ML-DFT-r2SCAN predicts that Mg4Pd15Sn in P4/mmm has an estimated band gap of 0.00 eV. ML-r²SCAN and r²SCAN+rVV10 predicts that rubidium antimonide (Rb3Sb) in P63/mmc, hexagonal has an electronic permittivity of 6.38. an ML model of a dielectric-dependent hybrid + spin-orbit coupling gives SrSn0.5Ti0.5O3/PbHfO3 on Ba0.5Pb0.5TiO3(001) (remark: this method failed a lab check) an electron barrier from the first layer into the second of -0.93 eV. ML-DFT-r2SCAN predicts that Hf8Zn2InCuIr in C2/m, monoclinic has a bulk modulus of 128 GPa.